Predictions of a model fitted to DFT (not calculations).

[ML-r2SCAN and HSE06] Br1 Eu1 H1 [P4/nmm]: electronic permittivity = 4.16
[ML-r²SCAN] Sc2CrInBiSO12 [P-31c]: electron effective mass = 4.9 m_e
[ML-r²SCAN] amorphous Sb20Ge21S29Te30 (remark: a learned potential made the glass): static dielectric constant = 24.0
[ML-r2SCAN+rVV10 with HSE06 band edges] Ce(001)–ZnTiO3(0001) (ilmenite structure) interface: electron barrier = 0.69 eV